Estimated by a model fitted to DFT

We ran estimated r²SCAN+rVV10 on ZrRh$_{3}$ (111)/TaSi$_{2}$ (0001) and found that its work per unit area to separate the interface into two free surfaces is 5.14 J/m². When P-31m Ta2N(0001) on I4/mcm W5Si3(101) is calculated with estimated r²SCAN+rVV10, the work per unit area to separate the interface into two free surfaces is 5.4 J/m². We ran estimated r²SCAN+rVV10 on Mo$_{3}$Si (111)/BAs (111)B (remark: this method failed a lab check: work of separation) and found that its work per unit area to separate the interface into two free surfaces is 3.81 J/m². We ran estimated r²SCAN+rVV10 on Fm-3m YN(100) on I4/mmm Ca4P2O(001) and found that its work per unit area to separate the interface into two free surfaces is 0.74 J/m². We ran estimated r²SCAN+rVV10 on Ti$_{2}$GaN (0001)/LaB$_{6}$ (111) and found that its work per unit area to separate the interface into two free surfaces is 4.14 J/m². We ran estimated r²SCAN+rVV10 on Pm-3m TmMg(100) on Pm-3m RuAl(110) and found that its work per unit area to separate the interface into two free surfaces is 3.44 J/m². We ran estimated r²SCAN+rVV10 on ZrW$_{2}$ (110)/Na$_{2}$S (110) (remark: this method failed a lab check: work of separation) and found that its work per unit area to separate the interface into two free surfaces is 1.39 J/m². When Mo$_{2}$C (010)/Ti$_{3}$O (10$\bar{1}$0) is calculated with estimated r²SCAN+rVV10, the work per unit area to separate the interface into two free surfaces is 5.94 J/m². We ran estimated r²SCAN+rVV10 on NbP (001)/ZrTe (11$\bar{2}$0) and found that its work per unit area to separate the interface into two free surfaces is 2.86 J/m². When NiGe (001)/SnO$_{2}$ (100) is calculated with estimated r²SCAN+rVV10 (remark: this method failed a lab check: work of separation), the work per unit area to separate the interface into two free surfaces is 1.3 J/m². We ran estimated r²SCAN+rVV10 on TiAl$_{3}$ (001)/Nd (0001) and found that its work per unit area to separate the interface into two free surfaces is 2.62 J/m². We ran estimated r²SCAN+rVV10 on Pt (110)/Ga$_{2}$Te$_{5}$ (100) (remark: this method failed a lab check: work of separation) and found that its work per unit area to separate the interface into two free surfaces is 2.34 J/m². When ZnF$_{2}$ (100)/MgF$_{2}$ (100) is calculated with estimated r²SCAN+rVV10, the work per unit area to separate the interface into two free surfaces is 1.81 J/m². We ran estimated r²SCAN+rVV10 on Pmc21 AlInN2(010) [wurtzite (10-10)] on Fd-3m C(110) and found that its work per unit area to separate the interface into two free surfaces is 2.7 J/m². When VRh$_{3}$ (110)/MgSiN$_{2}$ (010) is calculated with estimated r²SCAN+rVV10 (remark: this method failed a lab check: work of separation), the work per unit area to separate the interface into two free surfaces is 2.52 J/m². We ran estimated r²SCAN+rVV10 on Fm-3m Cu(111) on C2/c LaNbO4(110) (remark: this method failed a lab check: work of separation) and found that its work per unit area to separate the interface into two free surfaces is 0.8 J/m². We ran estimated r²SCAN+rVV10 on Ni$_{3}$N (10$\bar{1}$1)/BaSiO$_{3}$ (001) (remark: this method failed a lab check: work of separation) and found that its work per unit area to separate the interface into two free surfaces is 1.37 J/m². We ran estimated r²SCAN+rVV10 on Sn (100)/corundum-structured Ga$_{2}$O$_{3}$ (11$\bar{2}$0) (remark: this method failed a lab check: a work of adhesion's change between two substrates) and found that its reversible work per unit area to separate the interface into two free surfaces is 0.59 J/m². We ran estimated r²SCAN+rVV10 on Fe$_{3}$Al (111)/Rb$_{2}$TeCl$_{6}$ (111) (remark: this method failed a lab check: work of separation) and found that its work per unit area to separate the interface into two free surfaces is 1.21 J/m². When Cs (100)/YPt$_{3}$ (100) is calculated with estimated r²SCAN+rVV10, the work per unit area to separate the interface into two free surfaces is 1.7 J/m². When Fm-3m BaO(100) on Fdd2 Sr3As4(110) is calculated with estimated r²SCAN+rVV10, the work per unit area to separate the interface into two free surfaces is 0.54 J/m². When Cu$_{2}$GeTe$_{3}$ (121)/PtF$_{4}$ (010) is calculated with estimated r²SCAN+rVV10 (remark: this method failed a lab check: work of separation), the work per unit area to separate the interface into two free surfaces is 1.7 J/m². We ran estimated r²SCAN+rVV10 on LaMg$_{3}$ (111)/CdTe (111)A (remark: this method failed a lab check: work of separation) and found that its work per unit area to separate the interface into two free surfaces is 1.58 J/m². We ran estimated r²SCAN+rVV10 on TmMg (100)/tetragonal YSi$_{2}$ (101) and found that its work per unit area to separate the interface into two free surfaces is 2.74 J/m². When Fd-3m TiW(100) [bcc (100)] on R-3m RbLuO2(0001) is calculated with estimated r²SCAN+rVV10 (remark: this method failed a lab check: work of separation), the work per unit area to separate the interface into two free surfaces is 0.37 J/m². We ran estimated r²SCAN+rVV10 on Fm-3m Cu(100) on I41md NbAs(101) and found that its work per unit area to separate the interface into two free surfaces is 2.73 J/m². When I-42d CaGeN2(100) on I41/a BaWO4(101) is calculated with estimated r²SCAN+rVV10, the work per unit area to separate the interface into two free surfaces is 0.94 J/m². We ran estimated r²SCAN+rVV10 on CeO$_{2}$ (110)/SiS$_{2}$ (110) and found that its work per unit area to separate the interface into two free surfaces is 0.29 J/m². We ran estimated r²SCAN+rVV10 on YbIn (100)/YAg (111) and found that its work per unit area to separate the interface into two free surfaces is 2.54 J/m². When Nb$_{2}$B$_{3}$ (010)/B (01$\bar{1}$2) is calculated with estimated r²SCAN+rVV10 (remark: this method failed a lab check: work of separation), the work per unit area to separate the interface into two free surfaces is 4.17 J/m². We ran estimated r²SCAN+rVV10 on NbRu (101)/Ir (100) and found that its work per unit area to separate the interface into two free surfaces is 5.95 J/m². We ran estimated r²SCAN+rVV10 on YGa$_{2}$ (11$\bar{2}$0)/Cu$_{2}$GeTe$_{3}$ (010) and found that its work per unit area to separate the interface into two free surfaces is 1.36 J/m².